Estimates, from a fitted model

Columns: ML-estimated elastic constant c11 [GPa]; ML-estimated atomic volume [Å^3]; ML-estimated Debye temperature [K]; ML-estimated room-temperature thermal conductivity [W/(m K)]; ML-estimated formation enthalpy per atom [eV/atom]
NaGa, 45.2 22 262 6.8 -0.17
CrCoN, 354 9.5 565 8.0 -0.38
MnZnAg2, 97 16.2 221 49.4 -0.06
RbBaF₃, 71 22 245 1.89 -3.64
CoC, 383 8.2 633 14.6 0.11
cubic AlGa₂P₃ [#216], 139 20 457 33.4 -0.61
ScPt₂, 276 16.6 294 13.3 -1.01
SmNaF4, 116 13.3 359 3.86 -3.99